Estimated by a model fitted to DFT

[surrogate r²SCAN+rVV10] ZnS (110) [F-43m]/NdRhO3 (100) [Pnma] stack: work of separation = 1.4 J/m^2
[surrogate r²SCAN+rVV10] CoSi (110) [P2_13]/In (101) [I4/mmm] stack: work of separation = 1.55 J/m^2
[surrogate r²SCAN+rVV10] Ti3AlC (111) [Pm-3m]/Cu2GeTe3 (010) [Imm2] stack: work of separation = 2.25 J/m^2
[surrogate r²SCAN+rVV10] AlN (11−20) (wurtzite type)/Zn (0001) interface (remark: this method failed its lab check): work of separation = 1.27 J/m^2